Machine-learning estimates for known or invented materials

[ML-r2SCAN+rVV10 shifted to the HSE06 gap] K3Ba2NpS6 (space group P-6): absorption threshold for vertical transitions at α = 1 μm⁻¹ = 2.02 eV
[ML-r2SCAN+rVV10 shifted to the HSE06 gap] Ba₃YP₃ (space group P2₁/c): absorption threshold for vertical transitions at α = 1 μm⁻¹ = 2.14 eV
[ML-r2SCAN shifted to the HSE06 gap] YAg₂InS₄ (space group P1): absorption threshold for vertical transitions at α = 1 μm⁻¹ = 2.27 eV
[ML-r2SCAN+U shifted to the HSE06 gap] Ba₂PdTeO₆ (space group I4/mmm): absorption threshold for vertical transitions at α = 1 μm⁻¹ = 2.36 eV